Rough figures, taken from calculations and perturbed at random.

Note that the approximate HSE06 + SOC hole barrier from the first layer into the second for Hg0.125Zn0.375Mg0.5S0.4375Se0.5625/Si0.125Ge0.875 on Ge(110) is about -1.73 eV.
The table lists the approximate r2SCAN with hybrid band edges hole barrier for an a-P0.6Hf0.4O1.97N0.22 gate dielectric on 4H-SiC (remark: a learned potential made the glass) as 1.5 eV.
We consider the vacancy–P complex (Vac_Te–P_Te) in zinc telluride (remark: P_Te–v_Te can rearrange into a lower defect), for which the approximate r2SCAN metastable transition level above valence band (+1/0) is about 1.6 eV.
This section concerns PtTe2 on GaS (remark: this method failed a lab check: barrier for holes), whose hole barrier from the lower sheet into the upper in approximate r2SCAN+rVV10 with HSE06 band edges is about -2.3 eV.
Within the approximate r2SCAN+rVV10 with HSE06 band edges approximation, the conduction offset (film less substrate) for RbH (100) grown on BAs (100) takes the value 1.50 eV.
For the vacancy–Si complex (Vac_As–Si_Ga) in gallium(III) arsenide (remark: Si_Ga–v_As(-1) can rearrange into a lower defect; Si_Ga–v_As(-2) can rearrange into a lower defect; Si_Ga–v_As can rearrange into a lower defect; at or just beyond a band edge in HSE06), the approximate r2SCAN transition level above valence band (-1/-2) is 1.19 eV.
For reference, the approximate HSE06 energy relative to the main interface site (in place of Ga, in the interior of GaN) for Ge substituting for Al or Ga at the Al0.25Ga0.75N/GaN(0001) interface (2.85×10¹⁴ per cm²) is about -0.06 eV.
